Surrogate-model predictions

Within surrogate r²SCAN, interstitial cobalt diffusion in α-quartz GeO2 (q=+3) is found to have a migration barrier of 0.48 eV. Migration of the Si(Co)–V(Co) pair in hcp Co was studied in ML-estimated r²SCAN, where its migration barrier equals 0.81 eV. C migration by the vacancy mechanism in InP (F-43m) (zinc-blende, on P's site, paired with a vacancy of P, charge -2) was studied in ML-predicted r²SCAN, where its migration barrier equals 2.17 eV. Hf migration by the interstitial mechanism in Y3Al5O12 (Ia-3d) (garnet, charge +4) was studied in ML-r²SCAN, where its migration barrier equals 1.61 eV.